* amorphous Si42Al29Co19La10 oxide: ML-DFT (r2SCAN) (remark: a learned potential made the glass) ε_s 8.1
* a-ZrTeOx (Zr:Te = 82:18): ML-DFT (r2SCAN) (remark: a learned potential made the glass) ε_s 22.0
* a-AlScOx (Al:Sc = 63:37): ML-DFT (r2SCAN) (remark: a learned potential made the glass) ε_s 12.5
* glassy Sn0.5Zn0.27Al0.23O1.615: ML-DFT (r2SCAN) (remark: a learned potential made the glass) ε_s 13.3
* a-In₀.₆₄Zn₀.₂₉Si₀.₀₇O₁.₃₉: ML-DFT (r2SCAN) (remark: a learned potential made the glass) ε_s 14.6
* a-La₀.₄₄Al₀.₂₆Nb₀.₁₈Hf₀.₁₂O₁.₇₄: ML-DFT (r2SCAN) (remark: a learned potential made the glass) ε_s 19.9
* amorphous Hf58Si24Nb18 oxide: ML-DFT (r2SCAN) (remark: a learned potential made the glass) ε_s 14.3
* amorphous Nb39Zr33Hf28 oxide: ML-DFT (r2SCAN) (remark: a learned potential made the glass) ε_s 21.9
* a-Si₀.₃₉Ga₀.₃Sn₀.₁₆Nb₀.₁₅O₁.₉₃: ML-DFT (r2SCAN) (remark: a learned potential made the glass) ε_s 8.4
* a-SiSnHfOx (Si:Sn:Hf = 39:35:26): ML-DFT (r2SCAN) (remark: a learned potential made the glass) ε_s 10.1
* amorphous Zn55Ge36Ga9 oxide: ML-DFT (r2SCAN) (remark: a learned potential made the glass) ε_s 10.9
* a-Ge₀.₅₈Nb₀.₂₇Hf₀.₁₅O₂.₁₃: ML-DFT (r2SCAN) (remark: a learned potential made the glass) ε_s 9.9
* a-In₀.₇₈Hf₀.₁₉Zn₀.₀₃Ox: ML-DFT (r2SCAN) (remark: a learned potential made the glass) ε_s 17.1
* amorphous Zr62Sc28Ba10 oxide: ML-DFT (r2SCAN) (remark: a learned potential made the glass) ε_s 21.3
* a-Ba₀.₃₉Si₀.₂₅Hf₀.₂₂La₀.₁₄O₁.₅₄: ML-DFT (r2SCAN) (remark: a learned potential made the glass) ε_s 13.9
* a-AlGaOx (Al:Ga = 78:22): ML-DFT (r2SCAN) (remark: a learned potential made the glass) ε_s 9.2